About these data: all values are estimated by a machine-learned model of the named method and are neither calculated nor measured. Some random noise has been added.

We report the ML-HSE06 binding energy (positive if they attract) (between neutral defects) for a gold–boron defect pair (AuSi–BGe) in zinc-blende SiGe (#216, ordered alloy phase) as 0.3 eV.
In the ML-HSE06 description of the complex formed when interstitial Zr joins the C4V complex in diamond-cubic germanium (Fd-3m, no. 227) (remark: all defects neutral), the interstitial trapping energy is about 5.9 eV.
Entry for the defect in diamond-cubic Ge (Fd-3m) made by adding an extra Na atom between lattice sites to a monovacancy with four Se substituted in its first shell: ML-HSE06 trap binding energy (last interstitial only, all species neutral, positive if trapped) = about 1.9 eV.
For reference, the ML-HSE06 sequential binding energy (energy with which the preformed neutral cluster holds one further neutral interstitial) for Na at an interstitial site trapped by the dopant-decorated vacancy Mg2V in diamond-cubic germanium (Fd-3m) is about 1.3 eV.
In ML-HSE06, the incremental binding energy (separate cluster and interstitial minus the combined complex, all neutral) associated with a vacancy decorated with three Sb on adjacent substitutional sites in Ge with one Cu atom in an interstitial position attached is 2.8 eV.
Within the ML-HSE06 approximation, the pair binding energy (positive means attraction) for neutral pair from neutral constituents for an Ag dopant on a Ge site paired with a Co dopant on a Si site in zinc-blende SiGe (F-43m, alloy with ordered site occupancy) takes the value about 0.18 eV.
ML-HSE06 pairing energy (isolated defects minus complex) for neutral pair from neutral constituents for a Na–Al defect pair (Na<sub>Si</sub>–Al<sub>i</sub>) in diamond cubic silicon (Fd-3m): 4.7 eV.
For a system consisting of the Se(Si)–Pt(i) center in zincblende GeSi (modeled as an ordered alloy), the ML-HSE06 pair binding energy for neutral pair from neutral constituents (positive = bound) is 0.84 eV.
We consider Sn on Si's site next to interstitial Na in zinc-blende SiGe (F-43m, an ordered alloy), for which the ML-HSE06 E_bind (neutral pair from neutral constituents, energy released on pairing) is about 0.31 eV.
With exchange and correlation described by ML-HSE06, the association energy for neutral pair from neutral constituents (positive if bound) for the W-Be pair (W_i–Be_Ge) in zinc-blende Si0.5Ge0.5 (chemically ordered alloy) is 1.6 eV.
The ML-HSE06 value of the binding energy (positive = bound) for neutral pair from neutral constituents for Se on Si's site next to interstitial vanadium in zinc-blende SiGe (F-43m, an ordered alloy) is 0.5 eV.
